Machine-learning estimates, not calculations

Calculations on a pair made of an O self-interstitial and Nb replacing Hf (O_i–Nb_Hf) in polar orthorhombic HfO2 in #29 with surrogate hybrid DFT (HSE06) yield a binding energy (positive if they attract) (Nb_Hf(0) + O_i(-2) → Nb_Hf–O_i(-2)) of 0.27 eV.